The numbers that follow are not calculations or measurements: all are machine-learned estimates of what the specified method would give. Some random noise has been added.

Here the segregation energy (dopant energy at the best interface site minus that inside the semiconductor) for the B interstitial sitting between the Pd3B film and the Si(001) surface (remark: an idealized interface) is given by surrogate r2SCAN as -3.5 eV.
Question: For the defect in Ge made by adding an extra Au atom between lattice sites to a dopant-vacancy complex of composition SbV (remark: all defects neutral), what is the binding energy of the added interstitial in surrogate HSE06? Answer: 4.0 eV.
Modelling Na occupying one Ge site as a nearest neighbour of one N atom in an interstitial position in germanium with surrogate HSE06, one finds that the neutral-pair binding energy (positive when the pair is more stable than its separate neutral parts) is 2.3 eV.
This section concerns C substituting for Si in the interfacial region of ErSi (CrB type)/Si(110) (remark: an idealized interface), whose bulk-to-interface transfer energy (dopant energy at the best interface site minus that in the semiconductor) in surrogate r2SCAN is -0.9 eV.
Estimated minimum segregation energy (interface minus semiconductor interior, at the most favourable site) for substitutional Te at the plane of contact between GdSi2 and Si(001) (remark: an idealized interface) (surrogate r2SCAN): -3.0 eV.
The surrogate HSE06 functional places the pair stabilization energy (energy saved by combining two neutral defects into a neutral complex) for substitutional Fe on the Zr site paired with Bi on the O sublattice at nearest-neighbour distance in zircon, ZrSiO4 at 5.75 eV.
Entry for Hf at an interstitial site and Li on the Si sublattice in adjacent positions in the SiGe lattice: surrogate HSE06 pair binding strength (energy by which the neutral pair lies below its separate neutral constituents) = 2.6 eV.
Property: pairing energy (isolated neutral defects minus neutral pair, positive if bound); system: the 1NN complex of a single P atom replacing Ge with substitutional S on the Ge site in SiGe, ordered as zinc blende (the real alloy is random); surrogate HSE06 value: 1.1 eV.
We report the surrogate r2SCAN+rVV10 relaxed film-substrate work of separation for the RuAl(110)/SrHfO3(001) (orthorhombic perovskite structure) boundary decorated with 1.4e15 atoms/cm² of C (remark: this method failed a lab check: a work of adhesion's change between two substrates) as about 1.4 J/m².
In this work, the association energy (energy released on pairing, with all species neutral) for a pair of adjacent defects in bixbyite Sc2O3 comprising Sb at a site normally held by Sc and Cl at an interstitial site at the surrogate HSE06 level is about 4.9 eV.
Based on surrogate HSE06, the pair dissociation energy (energy needed to split the neutral pair into isolated neutral defects) for a defect pair in BeO with Cd on the Be sublattice next to the N interstitial is estimated at 1.34 eV.
The entry for a vacancy whose nearest neighbours include two P in Si (Fd-3m) after capturing a single Cr interstitial records the surrogate HSE06 trapping energy (energy released when the neutral cluster binds one more neutral interstitial) as about 3.0 eV.
For the relaxed separation energy per unit area for Co(0001) deposited over 0.58 ML of Mn on Ti-ended tetragonal perovskite-type PbTiO3(100) (remark: not checked against measurements), the surrogate r2SCAN value is 2.33 J/m².
[surrogate HSE06] The neutral-state binding energy for the Zn interstitial and a single F atom replacing Si on neighbouring sites in SiGe, ordered as zinc blende (the real alloy is random) is 3.9 eV.
